Throughout this document, values are a machine-learned model's estimates of what the named functional would produce, not calculations or measurements. Some random noise has been added.

Within the surrogate r2SCAN+rVV10 approximation, the work of separation for the Pd(001)/bixbyite-type Y2O3(110) stack with Mn at an areal density of 11.4 nm^-2 between the layers (remark: this method failed a lab check: a work of adhesion's change between two substrates) takes the value about 2.33 J/m².
We consider Ba(110) on MgO(001) (rock salt structure) with 1.67 ML of F trapped beneath the film (remark: not checked against measurements), for which the surrogate r2SCAN work of separation after relaxation is about 0.3 J/m2.
The surrogate r2SCAN+rVV10 prediction for the work of separation after relaxation of the interface between Pd(001) and C-ended WC(0001) (tungsten carbide structure) containing P impurities at 1.1e15 cm⁻² (remark: this method has passed no lab check, and failed one on pairs that react) is 2.9 J/m².
The separation energy per unit area (after relaxation, impurity kept on the side that minimizes the energy) obtained with surrogate r2SCAN+rVV10 for the Re(0001)-on-tugarinovite-type MoO2(010) interface carrying 6.2e14 S atoms per square centimetre (remark: this method has passed no lab check, and failed one on pairs that react) is 0.4 J/m2.
Property: relaxed work of separation (cost per unit area of detaching the film, with the impurity on the more favourable face); system: SrO-ended SrTiO3(001) (cubic perovskite structure) covered first with an amount of S equivalent to 1/2 ML and then with Nb(110) (remark: this method failed a lab check: a work of adhesion's change between two substrates); surrogate r2SCAN+rVV10 value: about 0.6 J/m².
